Surrogate-model predictions

Task: estimate the estimated HSE06 result for As_Si with a neighbouring V_Si with charge +2 in SiC (P63mc) (4H).
Answer: rate-limiting migration barrier 6.52 eV

Q: What does ML-estimated HSE06 give for Cl substituting N and migrating via a N vacancy, q = -1 in BN (P63/mmc) (hexagonal)?
A: The activation energy for migration is 5.59 eV.

Q: What does ML-r2SCAN give for the Ti_Zn-V_Zn pair carrying total charge 0 in zinc-blende ZnSe?
A: The migration barrier is 1.55 eV.

Q: What does surrogate HSE06 give for Au migration by the interstitial mechanism in ZnTe (F-43m) (zinc-blende, charge +1)?
A: The migration barrier is 0.43 eV.